Properties predicted by machine learning (not first-principles results).

When amorphous In50Sn23Ga17Zn10 oxide is calculated with ML-r2SCAN+rVV10 (remark: a learned potential made the glass), the mass density (ρ) is 6.5 g/cm³.

We ran ML-r2SCAN+rVV10 on BL InTeI (remark: this method failed a lab check) and found that its separation work is 0.20 J m-2.

When an InₓGa₁₋ₓSb (x = 0.0625)/InₓGa₁₋ₓAs (x = 0.5625) heterostructure, strained to GaAs (001) is calculated with ML-HSE06+SOC (remark: this method failed a lab check), the conduction band lineup (In₀.₅₆₂₅Ga₀.₄₃₇₅As measured from In₀.₀₆₂₅Ga₀.₉₃₇₅Sb) is -0.5 eV.

We ran ML-DFT-r2SCAN on CaBi3O4TeI (Pmn21) and found that its estimated band gap is 1.1 eV.

We ran ML-DFT-r2SCAN on hexagonal Nb₃V₉Cu₄Pd₄ (#187) and found that its bare plasma frequency ωpl is 2.1 eV.

When orthorhombic CaYAgTeSe₂ (#63) is calculated with ML-r2SCAN+rVV10, the electron effective mass m* is 0.8 m₀.

When Cu5Ge2S7 (Cc) is calculated with ML-DFT-r2SCAN, the shear modulus μ is 34 GPa.

When the (001) surface of Co9Si (I41/a) is calculated with ML-DFT-r2SCAN, the workfunction is 4.6 eV.

When triclinic Na₆Hf₂O₇ (#2) is calculated with ML-DFT-HSE06, the estimated band gap is 4.6 eV.

When triclinic C₂₄H₁₆Cl₄Cu₂FeP₈ (#2) is calculated with ML-r2SCAN+rVV10, the bulk modulus K is 18 GPa.

We ran ML-HSE06+D3 on monoclinic BiIn₂AlS₆ (#15) and found that its estimated band gap is 2.4 eV.

When TiPdAu2 (P-421m) is calculated with ML-DFT-r2SCAN, the formation energy from the elements is -0.4 eV/atom.

We ran ML-DFT-r2SCAN on the ZrO₂–Ta₃Tc interface, interfacial oxygen 4.5 nm⁻² (remark: a learned potential made the glass) and found that its W_sep (unrelaxed) is 3.6 J m-2.

When amorphous gallium-tellurium-selenium (14 at.% Ga, 62 at.% Te and 24 at.% Se) is calculated with ML-DFT-HSE06 (remark: a learned potential made the glass), the estimated band gap excluding tail states is 1.3 eV.

When Pmmn Cu3Sn(100) on P42/mmc PtS(101) is calculated with ML-r2SCAN+rVV10 with HSE06 band edges (remark: this method failed a lab check), the n-type barrier height is 0.7 eV.

We ran ML-DFT-r2SCAN on the neutral oxygen vacancy (VO) in monoclinic AlLu₇O₁₂ (#15) (O-rich) and found that its ΔEf is 6.8 eV.